# Surrogate-model predictions for materials that may not exist

At the ML-DFT (r2SCAN) level, zirconia covered by Al3Mg (remark: a learned potential made the glass) shows a unrelaxed work of separation of 2.03 J/m².
According to ML-DFT (r2SCAN), alumina covered by GaY (remark: a learned potential made the glass) has a unrelaxed work of separation of 2.74 J/m².
According to ML-DFT (r2SCAN), zirconia covered by crystalline NbZrN2, with 4.5 O/nm² at the interface (remark: a learned potential made the glass) has a unrelaxed work of separation of 5.11 J/m².
At the ML-DFT (r2SCAN) level, zirconia covered by Nb3N (remark: a learned potential made the glass) shows a unrelaxed work of separation of 3.14 J/m².
According to ML-DFT (r2SCAN), hafnium silicate covered by BaPt (remark: a learned potential made the glass) has a unrelaxed work of separation of 1.63 J/m².
At the ML-DFT (r2SCAN) level, alumina covered by crystalline vanadium nitride, with 2 O/nm² at the interface (remark: a learned potential made the glass) shows a unrelaxed work of separation of 2.33 J/m².
According to ML-DFT (r2SCAN), alumina covered by Zn3Y (remark: a learned potential made the glass) has a unrelaxed work of separation of 2.03 J/m².
At the ML-DFT (r2SCAN) level, hafnium oxide covered by crystalline IrW (remark: a learned potential made the glass) shows a unrelaxed work of separation of 2.91 J/m².
According to ML-DFT (r2SCAN), hafnium silicate covered by largely disordered LaMg, with 7 O/nm² at the interface (remark: a learned potential made the glass) has a unrelaxed work of separation of 2.55 J/m².
At the ML-DFT (r2SCAN) level, zirconia covered by CoLa (remark: a learned potential made the glass) shows a unrelaxed work of separation of 3.03 J/m².
At the ML-DFT (r2SCAN) level, hafnium oxide covered by crystalline titanium monosilicide (remark: a learned potential made the glass) shows a unrelaxed work of separation of 2.34 J/m².
At the ML-DFT (r2SCAN) level, largely disordered Si3Nb on amorphous ZrO2 (remark: a learned potential made the glass) shows a unrelaxed work of separation of 2.00 J/m².
According to ML-DFT (r2SCAN), hafnium oxide covered by crystalline RuW, with 2 O/nm² at the interface (remark: a learned potential made the glass) has a unrelaxed work of separation of 2.72 J/m².
According to ML-DFT (r2SCAN), silica covered by Re3Pt (remark: a learned potential made the glass) has a unrelaxed work of separation of 0.85 J/m².
According to ML-DFT (r2SCAN), zirconia covered by crystalline AlTc, with 7 O/nm² at the interface (remark: a learned potential made the glass) has a unrelaxed work of separation of 3.15 J/m².
At the ML-DFT (r2SCAN) level, zirconia covered by Ba3Lu (remark: a learned potential made the glass) shows a unrelaxed work of separation of 3.33 J/m².
According to ML-DFT (r2SCAN), MoZr on amorphous HfO2 (remark: a learned potential made the glass) has a unrelaxed work of separation of 3.27 J/m².
At the ML-DFT (r2SCAN) level, zirconia covered by Au3Be (remark: a learned potential made the glass) shows a unrelaxed work of separation of 1.81 J/m².
At the ML-DFT (r2SCAN) level, hafnium silicate covered by crystalline Sc3Zr, with 2 O/nm² at the interface (remark: a learned potential made the glass) shows a unrelaxed work of separation of 3.45 J/m².
At the ML-DFT (r2SCAN) level, zirconia covered by Nb3Mn (remark: a learned potential made the glass) shows a unrelaxed work of separation of 3.29 J/m².
According to ML-DFT (r2SCAN), alumina covered by NbPt, with 4.5 O/nm² at the interface (remark: a learned potential made the glass) has a unrelaxed work of separation of 2.70 J/m².
At the ML-DFT (r2SCAN) level, hafnium oxide covered by Pd3Be (remark: a learned potential made the glass) shows a unrelaxed work of separation of 1.67 J/m².
At the ML-DFT (r2SCAN) level, hafnium oxide covered by crystalline RuW, with 4.5 O/nm² at the interface (remark: a learned potential made the glass) shows a unrelaxed work of separation of 2.75 J/m².
According to ML-DFT (r2SCAN), Sn on amorphous ZrO2 (remark: a learned potential made the glass) has a unrelaxed work of separation of 0.48 J/m².
According to ML-DFT (r2SCAN), largely disordered CdTc on amorphous HfO2 with 7 O/nm² between them (remark: a learned potential made the glass) has a unrelaxed work of separation of 2.78 J/m².
According to ML-DFT (r2SCAN), hafnium oxide covered by crystalline Zr3HfN4, with 4.5 O/nm² at the interface (remark: a learned potential made the glass) has a unrelaxed work of separation of 4.85 J/m².
At the ML-DFT (r2SCAN) level, alumina covered by Ba3Y (remark: a learned potential made the glass) shows a unrelaxed work of separation of 2.70 J/m².
According to ML-DFT (r2SCAN), hafnium oxide covered by Ir3Zr (remark: a learned potential made the glass) has a unrelaxed work of separation of 2.96 J/m².
At the ML-DFT (r2SCAN) level, hafnium oxide covered by AgMn, with 7 O/nm² at the interface (remark: a learned potential made the glass) shows a unrelaxed work of separation of 2.88 J/m².
According to ML-DFT (r2SCAN), zirconia covered by Os3Pt (remark: a learned potential made the glass) has a unrelaxed work of separation of 2.03 J/m².
At the ML-DFT (r2SCAN) level, MoSr on amorphous HfO2 (remark: a learned potential made the glass) shows a unrelaxed work of separation of 2.50 J/m².
According to ML-DFT (r2SCAN), hafnium oxide covered by Bi3Ir, with 7 O/nm² at the interface (remark: a learned potential made the glass) has a unrelaxed work of separation of 2.07 J/m².